Estimated by a model fitted to DFT

* monoclinic ZrO2, substitutional Al on the Zr site immediately neighbouring an extra N atom between lattice sites: surrogate HSE06 (remark: shallow levels aren't counted) transition level below conduction band (0/-2) 2.19 eV
* diamond cubic Si, 1NN complex of Re occupying one Si site with Ni at an interstitial site: ML-predicted HSE06 (remark: shallow levels aren't counted) +3/+2 thermodynamic level below the CBM 0.99 eV
* polar orthorhombic HfO2, one Al atom in place of a host Hf atom and Na on the Hf sublattice side by side: estimated HSE06 (remark: shallow levels aren't counted) CBM-referenced depth of ε(-2/-4) 3.97 eV
* wurtzite AlN, nearest-neighbor pair of an O_i interstitial and Ga substituting for Al: surrogate HSE06 (remark: shallow levels aren't counted) depth of the 0/-2 level below the CBM 2.52 eV
* diamond-cubic Ge, nearest-neighbor pair of an extra, interstitial K atom and Se at a Ge site: ML-estimated HSE06 (remark: shallow levels aren't counted) energy of the +3/+1 transition below the conduction band bottom 0.35 eV
* wurtzite ZnO (space group P63mc), sulfur substituting for oxygen beside phosphorus substituting for zinc: ML-estimated HSE06 (remark: shallow levels aren't counted) depth of the +3/+1 level below the CBM 0.93 eV
* wurtzite GaN (space group P63mc), interstitial K next to interstitial N: surrogate HSE06 (remark: shallow levels aren't counted) charge transition level (+1/0) below the conduction band minimum 1.35 eV
* tetragonal SrTiO3, Ba substituting for Ti in the first coordination shell of Si on the Sr sublattice: estimated HSE06 (remark: shallow levels aren't counted) distance of the +1/0 level below the conduction band 2.09 eV
* rutile SnO2 (space group P42/mnm), single Be atom replacing Sn and I substituting for O on neighbouring sites: surrogate HSE06 (remark: shallow levels aren't counted) transition level below conduction band (+3/+1) 2.21 eV
* β-Ga2O3, interstitial O with one Lu atom in place of a host Ga atom as its nearest neighbour: surrogate HSE06 (remark: shallow levels aren't counted) CBM-referenced depth of ε(0/-2) 1.18 eV
* HfZrO4 (space group Pc), complex of a Cu_Zr substitution and a manganese atom at an interstitial site, an ordered alloy: surrogate HSE06 (remark: shallow levels aren't counted) depth of the +2/+1 level below the CBM 3.8 eV
* ZB GaAs, Cu_Ga-Li_Ga complex: ML-predicted HSE06 (remark: shallow levels aren't counted) CBM-referenced depth of ε(0/-1) 1.15 eV